Task: estimate the ML-r2SCAN meta-GGA result for the scandium manganese boride Sc₂Mn₆B [R-3m].
Answer: R(550 nm) 50.6 %

Q: What does ML-r2SCAN meta-GGA give for the hafnium cobalt nickel arsenide Hf₄CoNiAs₂ [Pm]?
A: The R(550 nm) is 43.1 %.

Q: What does ML-r2SCAN meta-GGA give for the praseodymium strontium boride PrSr₄B [P6/mmm]?
A: The R(550 nm) is 53.5 %.

Q: What does ML-r2SCAN meta-GGA give for Mg24Sc7Ir16W [P-4m2]?
A: The R(550 nm) is 55.9 %.

Task: estimate the ML-r2SCAN meta-GGA result for Ba2Au4InB3 [P-4m2].
Answer: R(550 nm) 55.5 %

Task: estimate the ML-r2SCAN meta-GGA result for the scandium magnesium oxide Sc₃Mg₃O₂ [Pmmm].
Answer: R(550 nm) 56.0 %

Task: estimate the ML-r2SCAN meta-GGA result for SrInCuSn [P3].
Answer: R(550 nm) 55.3 %

Task: estimate the ML-r2SCAN meta-GGA result for Hf7TiSi8 [Fddd].
Answer: R(550 nm) 48.9 %

Task: estimate the ML-r2SCAN meta-GGA result for Ba2FeZn4Pb3 [P-4m2].
Answer: R(550 nm) 54.4 %

Task: estimate the ML-r2SCAN meta-GGA result for intermetallic Sc₂AlPd [P6₃/mmc].
Answer: R(550 nm) 47.9 %

Task: estimate the ML-r2SCAN meta-GGA result for Zr3NiGe3 [C2/m].
Answer: R(550 nm) 47.5 %

Task: estimate the ML-r2SCAN meta-GGA result for intermetallic Ba₃LaAu₂Al₆ [Pmn2₁].
Answer: R(550 nm) 49.8 %

Task: estimate the ML-r2SCAN meta-GGA result for the copper tin telluride Cu₃SnTe₄ [I-42m].
Answer: R(550 nm) 28.4 %

Task: estimate the ML-r2SCAN meta-GGA result for intermetallic Y₃Mn₄Ga₆Fe₂ [Cmcm].
Answer: R(550 nm) 51.1 %

Q: What does ML-r2SCAN meta-GGA give for BiCNi₃Ta₃Zn₂₁ [R-3m]?
A: The R(550 nm) is 54.6 %.

Task: estimate the ML-r2SCAN meta-GGA result for the zirconium ytterbium aluminum germanide Zr₃YbAl₃Ge₂ [P-62m].
Answer: R(550 nm) 50.8 %